Compound	Symmetry	Case	Theory	Remark	Result
Si–Si heterointerface on a (110) Ge substrate	-	-	ML-HSE06 + SOC	this method failed a lab check	conduction band lineup (second layer measured from the first layer) 0.0 eV
VCrO<sub>4</sub>	Cmcm	at 300 K	ML-r2SCAN+U	-	monoisotopic lattice thermal conductivity 28 W/m-K
Hg<sub>0.125</sub>Cd<sub>0.875</sub>S–Al<sub>0.0625</sub>Ga<sub>0.9375</sub>P heterointerface on a (001) GaAs substrate	-	-	ML-HSE06 + SOC	this method failed a lab check	conduction band lineup (second layer measured from the first layer) 0.8 eV
C14H34N12O12S4	P-1	-	ML-r2SCAN+rVV10	-	electron effective mass m* 10 m_0
La/c-BN(001) interface	-	-	ML-r2SCAN with HSE06 band edges	this method failed a lab check	electron Schottky barrier 3.6 eV
YMo2SbO9	C2/c	O vacancy	ML-HSE	further charges may be stable	(0/1−) level relative to the valence band maximum 3.9 eV
MgIn2Te4	Cccm	-	ML-r2SCAN and r2SCAN+rVV10	-	static k value 12
lead manganese tungstate	Fm-3m	-	ML-r²SCAN	-	hole effective mass 2.8 m_0
Pd(111)/SiC(11−20) (4H type)	-	-	ML-r2SCAN+rVV10	this method failed a lab check	W<sub>sep</sub> 3.5 J m⁻²
Dy<sub>4</sub>O<sub>5</sub>Te	P-3m1	-	ML-r²SCAN	-	bulk modulus K 131 GPa
Co<sub>2</sub>Si(001) on 6H SiC(0001)A, fit 2	-	-	ML-r2SCAN+rVV10 with HSE06 band edges	this method failed a lab check	electron Schottky barrier 1.4 eV
Ta(111)–ZrS<sub>2</sub> monolayer interface	-	-	ML-r2SCAN+rVV10	-	rigid work of separation 3.0 J m⁻²